Machine-learning estimates, not calculations

orthorhombic HfO2 (Pca21), Mn_{Hf}–Zr_{Hf}; surrogate HSE; binding energy (positive if they attract) (Fermi level at the conduction band's bottom) -0.32 eV